Estimated by a model fitted to DFT

Cl substituting C and migrating via a C vacancy in the +1 charge state in SiC (4H) was studied in ML-estimated r2SCAN, where its energy barrier for diffusion (excluding formation) equals 3.92 eV.